TiN (110)/1L MoSe2 contact by ML-r2SCAN+rVV10 with HSE06 band edges (remark: this method failed a lab check) => n-type Schottky barrier height 0.42 eV